Machine-learning estimates, not calculations

I4/mmm TiAl3(112) on P-43m Cu3NbS4(110)
functional: estimated r²SCAN+rVV10
remark: this method failed a lab check: work of separation
ideal work of separation: 1.31 J m⁻²

cubic YB6 (110)/cubic VH2 (110) stack
functional: estimated r²SCAN+rVV10
ideal work of separation: 3.25 J m⁻²

Sr(111) on VSi-ended V3Si(001) (A15 structure)
functional: estimated r²SCAN+rVV10
remark: this method has passed no lab check, and failed one on pairs that react
ideal work of separation: 1.92 J m⁻²

delafossite PtCoO2 (01-12)/rhombohedral Ni3S2 (01-12) stack
functional: estimated r²SCAN+rVV10
ideal work of separation: 2.09 J m⁻²

bcc Mo (110)/cubic SrTiO3 (110) stack
functional: estimated r²SCAN+rVV10
remark: this method failed a lab check: work of separation
ideal work of separation: 2.01 J m⁻²

cubic LaAlO3 (100)/orthorhombic CoAsS (010) stack
functional: estimated r²SCAN+rVV10
ideal work of separation: 1.2 J m⁻²

rock-salt NdN (100)/cubic LaAlO3 (100) stack
functional: estimated r²SCAN+rVV10
ideal work of separation: 2.59 J m⁻²

I41/amd ZrSiO4(110) on Fm-3m KBr(100)
functional: estimated r²SCAN+rVV10
ideal work of separation: 0.29 J m⁻²

hexagonal Be (0001)/orthorhombic Bi2S3 (100) stack
functional: estimated r²SCAN+rVV10
remark: this method failed a lab check: work of separation
ideal work of separation: 0.63 J m⁻²

tetragonal Ta2Ni (101)/orthorhombic BaH2 (100) stack
functional: estimated r²SCAN+rVV10
remark: this method failed a lab check: work of separation
ideal work of separation: 1.94 J m⁻²

fcc Cu (100)/monoclinic SrAl4O7 (100) stack
functional: estimated r²SCAN+rVV10
remark: this method failed a lab check: work of separation
ideal work of separation: 0.75 J m⁻²

Ru(0001) on B-ended TaB2(0001) (aluminium diboride structure)
functional: estimated r²SCAN+rVV10
remark: this method has passed no lab check, and failed one on pairs that react
ideal work of separation: 4.64 J m⁻²